Neural-network predictions for real and hypothetical materials (not first-principles results)

We ran ML-DFT-r2SCAN on intermetallic NbCrPdIr [I-4m2, no. 119] and found that its least unscreened plasma energy over polarisations is 3.50 eV.

We ran ML-DFT-r2SCAN on La3ZnCu10Sn2 [I-4m2] and found that its least unscreened plasma energy over polarisations is 2.66 eV.